At the ML-r²SCAN level, BaCa3In2Ga6P8 (P2/m) shows a distance to the next conduction band of 0.06 eV. According to ML-r²SCAN, Cs2SrBe2F8 (R-3m) has a distance to the next conduction band of 1.15 eV. According to ML-r²SCAN, PbMg3(CO3)4 (R32) has a distance to the next conduction band of 0.28 eV. At the ML-r2SCAN+rVV10 level, CsCuSe3 (C2/c) shows a distance to the next conduction band of 0.24 eV. At the ML-r²SCAN level, K2Sb4O11 (C2/m, No. 12) shows a distance to the next conduction band of 2.00 eV. According to ML-r²SCAN, Ac2SeO6 (Fm-3m) has a distance to the next conduction band of 2.43 eV. According to ML-r2SCAN+rVV10, C4H10TeSe2Cl4 (P1, No. 1) has a distance to the next conduction band of 0.16 eV. At the ML-r²SCAN level, Ba2CdO3 (C2/c) shows a distance to the next conduction band of 0.97 eV. At the ML-r²SCAN level, SrIn2P2 (P63/mmc) shows a distance to the next conduction band of 0.10 eV. According to ML-r2SCAN+rVV10, Ga13H9IN2O2 (P-1, No. 2) has a distance to the next conduction band of 0.34 eV. According to ML-r²SCAN, Ba4Ra3Ta2ZnO13 (Imma, No. 74) has a distance to the next conduction band of 0.18 eV. At the ML-r²SCAN level, SrLi5V2CoO10 (P21/c, No. 14) shows a distance to the next conduction band of 0.00 eV. At the ML-r²SCAN level, Hf7In2S7O10 (P213) shows a distance to the next conduction band of 0.02 eV. According to ML-r2SCAN+rVV10, Cs2K2Be2HgCl9 (P21/m, No. 11) has a distance to the next conduction band of 2.09 eV. At the ML-r²SCAN level, Ba2RaBr4O13 (R-3) shows a distance to the next conduction band of 0.02 eV. According to ML-r²SCAN, NdAgS2 (P41212) has a distance to the next conduction band of 0.01 eV. At the ML-r²SCAN level, Si3Sb4 (P-43m, No. 215) shows a distance to the next conduction band of 0.01 eV. At the ML-r²SCAN level, BaAg2HfF8 (P2/m, No. 10) shows a distance to the next conduction band of 1.99 eV. At the ML-r²SCAN level, La4Na2O7 (C2/m, No. 12) shows a distance to the next conduction band of 0.68 eV. According to ML-r2SCAN+rVV10, Cs3Mg2I3Cl4 (Immm) has a distance to the next conduction band of 0.58 eV. According to ML-r²SCAN, lithium hexafluoroaluminate (Li3AlF6) (R-3, No. 148) has a distance to the next conduction band of 2.12 eV. According to ML-r2SCAN+rVV10, Rb3K3GeBr8 (R-3m, No. 166) has a distance to the next conduction band of 0.43 eV. According to ML-r²SCAN, Rb2Hf6O13 (C2/m) has a distance to the next conduction band of 0.20 eV. At the ML-r2SCAN+U level, Ca2NiTiO6 (R-3, No. 148) shows a distance to the next conduction band of 0.23 eV. At the ML-r2SCAN+rVV10 level, C9H13SbO3 (P21, No. 4) shows a distance to the next conduction band of 0.01 eV. According to ML-r²SCAN, K4Mg11Sn2H54W6 (Cmc21, No. 36) has a distance to the next conduction band of 0.03 eV. According to ML-r2SCAN+rVV10, KPb2BiCl8 (P2/m, No. 10) has a distance to the next conduction band of 0.33 eV. At the ML-r2SCAN+rVV10 level, CsLaMgTe3 (Cmcm, No. 63) shows a distance to the next conduction band of 0.16 eV. At the ML-r2SCAN+rVV10 level, Mg2Hf3S8 (C2/m, No. 12) shows a distance to the next conduction band of 0.26 eV. According to ML-r²SCAN, CaSi2O5 (Pbam, No. 55) has a distance to the next conduction band of 0.73 eV. According to ML-r2SCAN+rVV10, Na3LaSc2Te6 (C2/m) has a distance to the next conduction band of 0.10 eV. At the ML-r2SCAN+rVV10 level, C8H12Rb2O4S2Zn (P21, No. 4) shows a distance to the next conduction band of 0.03 eV.